| Compound | Space group | Case | Theory | Remark | Result |
|---|---|---|---|---|---|
| InNd2Ge2(111) surface | P4/mbm | - | ML-DFT-r2SCAN | - | workfunction 3.71 eV |
| Al11SnMg17(110) surface | Cm | - | an ML model of the study of adsorption in HSE06+D4 (starting from r2SCAN's structures) | - | hydrogen adsorption energy E_ads at the HSE06-D4 level -0.31 eV |
| MgAg2O2 | I41/amd | - | ML-DFT-r2SCAN | - | εs 11.3 |
| MgZnFeC | P1 | - | ML-DFT-r2SCAN | without LO-TO splitting | highest Γ-point phonon frequency 786 cm^-1 |
| pearl ash | C2/c | Br-for-O substitution (Br_O), in the growth that favours it most | ML-r2SCAN with HSE06 band edges | further charges may be stable | defect formation energy at mid-gap 3.16 eV |
| PdMn | P4/mmm | Mn–Pd exchange defect, charge: 0 | ML-DFT-r2SCAN | - | total energy change on exchanging the positions of two nearby atoms 1.31 eV |
| P63mc CdS(10-10) on P63/mmc BaNiO3(10-10) | - | - | ML-r2SCAN+rVV10 with HSE06 band edges | - | valence band offset (film relative to the substrate) 1.01 eV |
| LaGe/InAlAs2(001) interface | - | - | ML-r2SCAN with HSE06 band edges | this method failed a lab check | electron barrier height 0.17 eV |
| BaF2 | Fm-3m | La on Ba's site, in the growth that favours it most | ML-r2SCAN with HSE06 band edges | further charges may be stable | defect formation energy at mid-gap -2.67 eV |
| double perovskite OsScBa2O6 | - | V_Ba migration, ion charge: 3, path: the easiest | ML-HSE06 on a learned potential's paths | - | migration energy ΔEm 3.98 eV |
| Nb5NSb3(21-30) surface | P6_3/mcm | - | ML-DFT-r2SCAN | - | surface energy γ 1.17 J m⁻² |
| Lu3Si5/diamond(100) interface | - | - | ML-r2SCAN with HSE06 band edges | this method failed a lab check | electron barrier height 4.35 eV |
| Al7Mn5Y | R3 | - | ML-r2SCAN, quasi-harmonic to first order | - | r²SCAN orientation-averaged coefficient of linear thermal expansion at 300 K 13.8 ppm/°C |
| VSn2 on InAlAs2(110) | - | - | ML-r2SCAN with HSE06 band edges | this method failed a lab check | electron barrier height 0.66 eV |
| Ga2GeO2N2(100) surface | Imma | - | ML-r2SCAN+rVV10 | - | surface energy γ 1.73 J m⁻² |
| FrSm3F10 | Fm-3m | (100) surface | ML-DFT-r2SCAN | - | surface energy γ 0.55 J m⁻² |
| Pt3PbSn2 | Cmcm | (010) surface | an ML model of the study of adsorption in HSE06 (starting from r2SCAN's structures) | - | HSE06 adsorption energy of F 0.09 eV |
| Hg3SbBr2Cl | P1 | - | ML-HSE06 with spin-orbit coupling where it matters | - | electron effective mass 0.28 m₀ |
| NiPdLaSr | Amm2 | - | ML-DFT-r2SCAN | - | plasma frequency 3.61 eV |
| Al3Sc(111)/β-gallia-type Al2O3(100) stack | - | - | ML-r2SCAN+rVV10 with HSE06 band edges | - | electron barrier height 2.57 eV |
| Re2W3Ta2Sc2(01-12) surface | P-3m1 | - | ML-r2SCAN+rVV10 | - | surface energy γ 3.12 J m⁻² |
| silver containing dissolved bismuth at 450 kelvin | - | - | ML-DFT-r2SCAN | - | grain boundary segregation free energy -0.36 eV |
| SrO(100)/AlN(10-10), fit 2 | - | - | ML-r2SCAN+rVV10 | this method failed a lab check | work of interfacial separation 1.48 J m⁻² |
| Nb3Sc6C8 | P-1 | - | ML-DFT-r2SCAN | - | compression modulus 177 GPa |
| Bi3Fe4ZnSr3O14 | P-1 | - | ML-r2SCAN+U | - | electron effective mass 1.96 m₀ |
| interface between Ta3W and amorphous Al2O3 | - | - | ML-DFT-r2SCAN | a learned potential made the glass; this method failed a lab check | effective workfunction Φ_eff 3.89 eV |
| Zr3Mg3Cs6As8 | R-3c | at 300 K | ML-DFT-r2SCAN | - | monoisotopic lattice thermal conductivity 0.83 W/m·K |
| Cd2Si2AsSb3 | C2 | Ba-for-Cd substitution (Ba_Cd) | ML-r2SCAN with HSE06 band edges | further charges may be stable | acceptor ionization energy (0/-1) 0.99 eV |
| SnNbZrB | P-3m1 | - | ML-DFT-r2SCAN | - | plasma frequency 3.54 eV |
| OsNi23Si8(103) surface | P4/mmm | - | ML-DFT-r2SCAN | - | workfunction 4.86 eV |
| gadolinium orthovanadate | I4_1/amd | interstitial Gd (Gd_i) diffusion, ion charge: 3, path: the easiest | ML-HSE06 on a learned potential's paths | - | migration energy ΔEm 0.75 eV |
| platinum containing dissolved nitrogen at 700 kelvin | - | - | ML-DFT-r2SCAN | - | grain boundary segregation free energy -0.35 eV |